Surrogate-model predictions

compound & theory & work of separation [J/m²] \\
\hline
Mg(0001)/ZrRh$_{3}$(111) & ML-predicted r²SCAN+rVV10 & 2.91 \\